Surrogate-model predictions

At the ML-HSE06 level, I on O's site next to Si on Al's site in sapphire (Al2O3) shows a binding energy (positive if they attract) (I_O(-1) + Si_Al(-3) → I_O–Si_Al(-4)) of 1.7 eV.